Machine-learning estimates for known or invented materials (not simulated directly):

When the (Y_C + C_Y) defect complex in Y6Pd2C in P2_1/c (charge: 0) is calculated with ML-r2SCAN meta-GGA, the energy to exchange two nearby atoms is 4.82 eV.
We ran ML-r2SCAN meta-GGA on the (Ru_Ta + Ta_Ru) defect complex in RuTa2O7 in Pnna (charge: 0) and found that its energy to exchange two nearby atoms is 0.26 eV.
We ran ML-r2SCAN meta-GGA on the (Cs_Cu + Cu_Cs) defect complex in Cs2CuPS4 in I-4 (charge: 0) and found that its energy to exchange two nearby atoms is 2.99 eV.
We ran ML-r2SCAN meta-GGA on the (Y_Cr + Cr_Y) defect complex in Cr2YBa in P6_3/mmc (charge: 0) and found that its energy to exchange two nearby atoms is 1.65 eV.
When the (As_Pt + Pt_As) defect complex in TiAs6Pt4Pb in P-1 (charge: 0) is calculated with ML-r2SCAN meta-GGA, the energy to exchange two nearby atoms is 2.01 eV.
We ran ML-r²SCAN+rVV10 on the (As_Se + Se_As) defect complex in As2Se3 (diarsenic triselenide) in P2_1/m (charge: 0) and found that its energy to exchange two nearby atoms is 1.14 eV.
When the (Pt_Ti + Ti_Pt) defect complex in TiPt8 in I4/mmm (charge: 0) is calculated with ML-r2SCAN meta-GGA, the energy to exchange two nearby atoms is 1.40 eV.
When the (W_Zr + Zr_W) defect complex in Zr5W3C in P6_3/mcm (charge: 0) is calculated with ML-r2SCAN meta-GGA, the energy to exchange two nearby atoms is 1.43 eV.